Estimates, from a fitted model

Columns: ML-estimated bandgap [eV]; ML-estimated thermal conductivity [W/(m K)]
PdAlF<sub>4</sub> (P-42c), 3.03 4.02
ordered ZrS<sub>1.5</sub>Te<sub>0.5</sub>, 0.90 3.69
MgTa<sub>2</sub>Fe<sub>3</sub>O<sub>9</sub>, 2.07 2.78
Sr<sub>2</sub>Fe<sub>0.1</sub>Cr<sub>0.9</sub>ReO<sub>6</sub>, 0.22 3.49
Ba<sub>2</sub>Fe<sub>2</sub>S<sub>5</sub>, 0.37 1.44
Ca<sub>2</sub>MgSbAs, 1.35 1.60
EuErLiS<sub>3</sub>, 2.04 1.81
NaH<sub>3</sub>S<sub>2</sub>O<sub>6</sub>, 6.66 1.44
La<sub>3</sub>NiAlS<sub>7</sub>, 1.92 1.30
K<sub>2</sub>NaScI<sub>6</sub>, 2.79 0.59
TiBi<sub>2</sub>O<sub>5</sub>, 3.09 1.63
LaSmSb<sub>2</sub>O<sub>8</sub>, 3.90 3.27
CdSiHgSe<sub>4</sub>, 1.99 0.77
Tl<sub>0.24</sub>K<sub>0.76</sub>AsSe<sub>2</sub>, 1.70 0.63
ZnFe<sub>0.1</sub>Ga<sub>1.8</sub>Ge<sub>0.1</sub>O<sub>4</sub>, 3.89 6.6
BaCa<sub>5</sub>S<sub>6</sub>, 4.13 5.2
As2CsHgSe6Sm, 1.70 0.351
Mg4AlAgSe6, 3.03 0.92
In0.88Ga0.12As, 0.49 8.3
Eu4In3Ag3Ge5Se20, 1.86 0.61
Na<sub>2</sub>Sn<sub>2</sub>Zn<sub>3</sub>S<sub>8</sub>, 2.76 1.59
La<sub>2</sub>TeO<sub>5</sub>, 4.00 1.94
Cs<sub>2</sub>TlSbBr<sub>6</sub>, 2.08 0.327
K<sub>3</sub>Al<sub>2</sub>P<sub>3</sub>O<sub>12</sub>, 7.23 2.54